Estimated by a model fitted to DFT

ML-predicted r2SCAN+rVV10 predicts that SrPd2(100) [Fd-3m] with an Ir3Si4(100) [Pnma] overlayer has a work of separation of 3.24 J/m². ML-predicted r2SCAN+rVV10 gives PdAs2(100) [Pa-3] with a Zr3AlN(001) [Cmcm] overlayer a work of separation of 2.95 J/m². ML-predicted r2SCAN+rVV10 gives SrUO4(01-12) [R-3m] with a NbPd3(001) [I4/mmm] overlayer (remark: this method failed a lab check: work of separation) a work of separation of 2.51 J/m². ML-predicted r2SCAN+rVV10 predicts that P-62m TaN(10-10) on Pm-3m TiRu(100) has a work of separation of 4.5 J/m². ML-predicted r2SCAN+rVV10 predicts that InN(11-20) [P63mc] with a MgGeAs2(100) [I-42d] overlayer has a work of separation of 1.65 J/m². ML-predicted r2SCAN+rVV10 predicts that AlP(110) [F-43m] with a Ta3S2(010) [Aem2] overlayer (remark: this method failed a lab check: work of separation) has a work of separation of 0.25 J/m². ML-predicted r2SCAN+rVV10 predicts that Ir4Si5(100) [P21/m] with a RuAl(111) [Pm-3m] overlayer has a work of separation of 4.74 J/m². ML-predicted r2SCAN+rVV10 predicts that I4/mcm Hf2Si(001) on P4/mmm CuAu(001) has a work of separation of 4.44 J/m². ML-predicted r2SCAN+rVV10 gives Nb(110) [Im-3m] with a Ba3SnO(110) [Pm-3m] overlayer a work of separation of 1.2 J/m². ML-predicted r2SCAN+rVV10 predicts that YNiSb(100) [F-43m] with a TaNi2(001) [I4/mmm] overlayer (remark: this method failed a lab check: work of separation) has a work of separation of 3 J/m². ML-predicted r2SCAN+rVV10 gives BiI3(0001) [R-3] with a CoSi2(111) [Fm-3m] overlayer (remark: this method failed a lab check: work of separation) a work of separation of 0.52 J/m². ML-predicted r2SCAN+rVV10 predicts that the Pd(111)/ε-TaN-structured TaN(10−11) interface (remark: this method has passed no lab check, and failed one on pairs that react) has a work of separation of 3.58 J/m². ML-predicted r2SCAN+rVV10 predicts that TeO3(12-32) [R-3c] with a Tc(0001) [P63/mmc] overlayer (remark: this method failed a lab check: work of separation) has a work of separation of 4.84 J/m². ML-predicted r2SCAN+rVV10 predicts that SnF4(001) [I4/mmm] with a TiO(20-1) [C2/m] overlayer (remark: this method failed a lab check: work of separation) has a work of separation of 1.78 J/m². ML-predicted r2SCAN+rVV10 gives Pn-3m SiC2N4(110) on F-43m LiZnP(110) a work of separation of 0.52 J/m². ML-predicted r2SCAN+rVV10 gives Cu2ZnSnS4(001) [I-4] with a Pd4Se(100) [P-421c] overlayer (remark: this method failed a lab check: work of separation) a work of separation of 1.91 J/m². ML-predicted r2SCAN+rVV10 predicts that the Ag(111)/BeO(10−10) interface (remark: this method failed a lab check: a work of adhesion's change between two substrates) has a work of separation of 0.56 J/m². ML-predicted r2SCAN+rVV10 gives AlB2(0001) [P6/mmm] with a Ni3C(01-12) [R-3c] overlayer a work of separation of 4.61 J/m². ML-predicted r2SCAN+rVV10 predicts that Bi4Te3(10-14) [R-3m] with a Sb2Te(0001) [P-3m1] overlayer (remark: this method failed a lab check: work of separation) has a work of separation of 0.4 J/m². ML-predicted r2SCAN+rVV10 gives BaNiO3(11-20) [P63/mmc] with a Nb(110) [Im-3m] overlayer (remark: this method failed a lab check: work of separation) a work of separation of 4.73 J/m². ML-predicted r2SCAN+rVV10 gives Na3P(10-10) [P63/mmc] with a Cu3Ge(001) [Pmmn] overlayer (remark: this method failed a lab check: work of separation) a work of separation of 0.97 J/m². ML-predicted r2SCAN+rVV10 gives Pd2Si(0001) [P-62m] with a Sr2Ru3O10(100) [C2/m] overlayer a work of separation of 1.83 J/m². ML-predicted r2SCAN+rVV10 predicts that YIr2(100) [Fd-3m] with a Ti3AlC(110) [Pm-3m] overlayer has a work of separation of 4.52 J/m². ML-predicted r2SCAN+rVV10 predicts that BiOBr(001) [P4/nmm] with a Sr2NI(11-20) [R-3m] overlayer has a work of separation of 0.4 J/m².